Estimates, from a fitted model

# ML-estimated band gap [eV]; ML-estimated formation enthalpy [eV/atom]
Ag₃SBr₀.₁₉I₀.₈₁ (space group Pm3̄m, no. 221) 1.0 -0.19
SnAgIrS₄ 1.1 -0.48
Cs4InAgBr8 3.1 -1.61
Bi₁.₅Sb₀.₅Te₃ 0.15 -0.15
K₂TaCu₀.₉₉Co₀.₀₁Se₄ 2.3 -1.03
CeCo0.1Fe3.9P12 0.12 -0.64
CsLiCrO₄ 2.7 -2.11
PtB₅.₄Ge₀.₆ 1.7 -0.11
CdInSbSe 0.63 -0.39
BaDy0.85Nd0.15CuTe3 1.3 -1.41
TiZn₂O₃F₂ (space group P4/nmm, no. 129) 3.6 -2.65
ScNb(SnO₃)₂ 2.5 -2.54
KDyS₄ 2.5 -1.45
Cs₂Sn(PS₃)₂ 2.8 -0.82
Cu2HgGe0.8Si0.2Te4 0.53 -0.16
Sc2SSe2 1.7 -2.00